Estimates, from a fitted model

For each compound: ML-estimated Debye temperature [K]; ML-estimated volume per atom [Å³/atom]; ML-estimated melting temperature [K]; ML-estimated formation enthalpy [eV/atom]
Ga3Y 278, 19.26, 1264, -0.59
In2Co3O2 347, 13.01, 1360, -0.80
Bi0.44Na0.56Ti0.3Zr0.7O3 424, 12.81, 1587, -2.78
Mn3AlC0.94B0.06 480, 11.60, 1499, -0.23
CaGa0.32Al0.68Si 380, 22.0, 1302, -0.47
W0.976Nb0.08Fe1.839Si0.105 (space group P6_3/mmc, No. 194) 424, 12.57, 1964, -0.06
B2CLaSr2 300, 21.7, 1525, -0.30
Mn2.15Ir4.94Pt0.06B2 299, 12.34, 1784, -0.35
Ta0.25V0.75Fe1.23Te3 185, 23.2, 1183, -0.33
Mo6Ni6Os 459, 13.15, 1741, -0.08
Co5IrPW 427, 11.67, 1667, -0.24
Co0.04Ni1.96SiO4 665, 9.59, 1941, -2.08
Er4IrMg 199, 25.5, 1366, -0.47
B4Sc 1025, 9.20, 2906, -0.61
Al8Co4Sm 522, 14.77, 1578, -0.49
Cu0.94Mn0.06 336, 12.04, 1230, 0.01